C₁₀H₂₃NOZn(0 1 0) surface in P1̄, from the bulk band edges by ML-r²SCAN → ionization energy 4.7 eV
InGaAs (93.75% In)–Al₀.₂₅Ga₀.₇₅As₀.₆₂₅Sb₀.₃₇₅ heterointerface, coherently strained to (001)-oriented AlAs by ML-HSE06 + spin-orbit coupling (remark: this method failed a lab check) → electron barrier from the first layer into the second 0.9 eV
LiSr₃Pd in Cmcm by ML-r2SCAN+rVV10 → formation energy -0.2 eV/atom
ZrW₂ (111)/CsCuO (110) by ML-r2SCAN+rVV10 (remark: this method failed a lab check) → work of separation 1.3 J/m²
SnO (001)/NbO (100) by ML-r2SCAN+rVV10 (remark: this method failed a lab check) → work of separation 1.8 J/m²
GaCoF₄ in P2/m by ML-r²SCAN → bulk modulus 60 GPa
CdTe (110)/BeS (110) by ML-r2SCAN+rVV10 (remark: this method failed a lab check) → work of separation 0.1 J/m²
Ag2Mo2AsH8Se8N in P-1 by ML-HSE06 → estimated band gap 1.7 eV
Mg₉Pb₃Cr₈O₃₆ in R32 by ML-HSE06 → formation energy -2.0 eV/atom
monolayer PtS2 on Pd(111) by ML-r2SCAN+rVV10 → unrelaxed work of separation 1.8 J/m²
Pt2Ge on 4H-SiC(0001) by ML-r²SCAN → interface energy 0.6 J/m²
GaP/ZnSe on Hg0.6875Zn0.3125S(001) by ML-HSE06 + spin-orbit coupling (remark: this method failed a lab check) → hole barrier from the first layer into the second 0.6 eV
BeSiSbP in Cc by ML-GW (G0W0@r2SCAN) → estimated band gap 1.4 eV
GaAl₂P₃ in Cc, Ca at the Al position by ML-r2SCAN with HSE06 band edges (remark: further charges may be stable) → transition level above valence band (0/-1) 0.3 eV
ordered Rb₁.₅K₀.₅CuP(1 2 1̄) surface in Pm by ML-r2SCAN+rVV10 → ionization energy 1.8 eV
TiN (100)/ZrSe₂ monolayer junction by ML-r2SCAN+rVV10 → unrelaxed work of separation 1.0 J/m²
Mg₂AuN(0001) surface in R3̄m by ML-r²SCAN → adsorption energy of H by r2SCAN -0.2 eV
Ba₂MnO₄ in I4₁/acd, Ba diffusing interstitially, ion charge: 2, path: the easiest by ML-r2SCAN+U on a learned potential's paths → migration barrier 0.8 eV
Na₃Re₃HBrO₆F₁₀ in P1̄ by ML-r2SCAN+rVV10 → hole mass 26 m_e
Zr₃NbO₂F₂(011̄8) surface in R3̄m by ML-r²SCAN → adsorption energy of F by r2SCAN -2.4 eV
Y₃Nb/Al₂O₃, with 7 O/nm² at the interface by ML-r²SCAN (remark: a learned potential made the glass; this method failed a lab check) → effective work function 3.1 eV
Ba8RhPd5 in I-4, neutral Ba vacancy, Ba-rich by ML-r²SCAN → formation energy 1.7 eV
ZnGeAsP in Cc by ML-r²SCAN (remark: without LO-TO splitting) → highest zone-center phonon frequency 373 cm-1
CaMoO₄ (112) covered by TiN (100) by ML-r2SCAN+rVV10 with HSE06 band edges (remark: this method failed a lab check) → electron barrier 0.3 eV
amorphous Co86Zr7Si7 by ML-r²SCAN (remark: a learned potential made the glass; the modulus is about 15% above a fully relaxed glass's) → Young's modulus 154 GPa
Pt (111)/BiOCl (001) by ML-r2SCAN+rVV10 with HSE06 band edges → electron barrier 0.6 eV
Mg₅HfPd₄ in P4/mmm, paired Hf-on-Mg and Mg-on-Hf antisites, charge: 0 by ML-r²SCAN → energy to exchange two nearby atoms 0.3 eV
Fm-3m SrF2(111) on P6/mmm FeSn(0001) by ML-r2SCAN+rVV10 (remark: this method failed a lab check) → work of separation 0.6 J/m²
SnTe (111) covered by MnAl (201) by ML-r2SCAN+rVV10 with HSE06 band edges (remark: this method failed a lab check) → electron barrier 0.1 eV
BaCeO₃ (010) covered by NaCl-type YbAs (100) by ML-r2SCAN+rVV10 with HSE06 band edges (remark: this method failed a lab check) → electron barrier 0.9 eV
HfIr₂ in P6₃/mmc by ML-r²SCAN → phonon-limited resistivity at 300 K 88 μΩ cm
largely disordered Hf3Pd on amorphous ZrO2 by ML-r²SCAN (remark: a learned potential made the glass; this method failed a lab check) → effective work function 3.6 eV